Values estimated by a neural network for known or invented materials.

ML-HSE06 gives Hg8Se7Te (space group F-43m) a volume per atom of 30 Å^3/atom.